In(101) on V2O5(001) (shcherbinaite structure) by ML-r2SCAN+rVV10 (remark: this method failed a lab check) → work of separation 0.87 J/m²
Bi(0001)/Y2O3(110) (bixbyite type) by ML-r2SCAN+rVV10 (remark: this method failed a lab check) → work of separation 0.46 J/m²
V(110) on Ta2B(101) (CuAl2 structure) by ML-r2SCAN+rVV10 (remark: this method failed a lab check) → work of separation 5.03 J/m²
Hf(0001) on Si3N4(10−10) (α-silicon nitride structure) by ML-r2SCAN+rVV10 (remark: this method failed a lab check) → work of separation 3.80 J/m²
Li(110)/Mg-terminated KMgF3(001) (cubic perovskite type) by ML-r2SCAN+rVV10 (remark: this method failed a lab check) → work of separation 0.51 J/m²
W(110)/SrMoO4(001) (scheelite type) by ML-r2SCAN+rVV10 (remark: this method failed a lab check) → work of separation 1.58 J/m²
Fe(110) on NaCl(110) (rock salt structure) by ML-r2SCAN+rVV10 (remark: this method failed a lab check) → work of separation 0.68 J/m²
Ca(001)/Zr-terminated CaZrO3(010) (orthorhombic perovskite type) by ML-r2SCAN+rVV10 (remark: this method failed a lab check) → work of separation 1.44 J/m²
Re(0001)/ThO2(110) (fluorite type) by ML-r2SCAN+rVV10 (remark: this method failed a lab check) → work of separation 1.23 J/m²
Sn(100)/Ta2Si(101) (CuAl2 type) by ML-r2SCAN+rVV10 (remark: this method failed a lab check) → work of separation 2.52 J/m²
Au(001)/Si-terminated Mo3Si(110) (A15 type) by ML-r2SCAN+rVV10 (remark: this method failed a lab check) → work of separation 2.76 J/m²
La(111)/VC(001) (rock salt type) by ML-r2SCAN+rVV10 (remark: this method failed a lab check) → work of separation 2.59 J/m²